Estimates, from a fitted model

ML-estimated highest optical phonon frequency [cm⁻¹]
Pb1 S4 Zn2: 370
Mn2 Se6 Ti1: 280
germanium diphosphide: 430
K1 O2 Sb1 (Pbcm): 630
In$_{0.25}$Al$_{0.75}$BrO (Pmmn): 850
Si3 Sr2 Zn1: 390
F26 K5 Sb5: 620
Ag1 Mg1 P1: 300
Cs1 Dy1 Te2: 140
LiCs3(IrS3)2: 450
Gd2 Pt2 S7: 380
B2 Ni1 O6 Si1: 1300
Ag1 O2: 730
MnSi$_{0.94}$Ge$_{0.06}$: 450
K$_{0.5}$Cs$_{0.5}$F: 190
SbRuS: 420
Ca2 Cd1 S6 W1: 440
Ce1 Ge1 Li1: 330
Bi1 In1 Y1: 150
Cs1 Gd1 O7 Ta2 (Pmc2$_1$): 920
barium holmium niobate: 800
KEr4Fe5O14: 690
H2 Hf1 O1: 1700
Ba2CuH4Cl2O4 (P4mm): 2800